Machine-learning estimates, not calculations

compound, space group, system, method, result
4H-SiC, P63mc, As_C-P_Si complex, ML-predicted HSE06, binding energy associated with As_C(+1) + P_Si(+1) → As_C–P_Si(+2) -0.42 eV
HfO2, Pca21, Zr on Hf's site next to interstitial H, ML-predicted HSE06, "complex binding energy, Zr_Hf(0) + H_i(+1) → Zr_Hf–H_i(+1) -0.02 eV"